ML-r²SCAN+rVV10 predicts that the (101) surface of tetragonal H2RhCl4 (I4/mmm, no. 139) has a work function of 6.0 eV.
ML-r²SCAN+rVV10 gives 1L-GaTe in contact with Ni (111) a unrelaxed work of separation of 1.1 J/m².
ML-r²SCAN+rVV10 predicts that Si4Pt5 (I4/mmm) has a bulk modulus of 200 GPa.
ML-r²SCAN+U+rVV10 gives trigonal TlUNaBr3Cl3 (P-31c, no. 163) a hole mass of 10 m_e.
ML-RPBE predicts that the (111) surface of rhombohedral CuFe9 (R-3m, no. 166) has an adsorption energy of H by RPBE of -0.5 eV.
ML-DFT-HSE06 predicts that orthorhombic Zn16Ce16S33O11 (P212121, no. 19) has a predicted band gap of 2.3 eV.
ML-r²SCAN+rVV10 predicts that a two-layer CdBr2 slab (remark: this method failed a lab check) has a work of separation of 0.18 J/m².
ML-DFT-r2SCAN gives trigonal Au3AgZr24Mg8 (P-3m1, no. 164) a plasma frequency of 2.1 eV.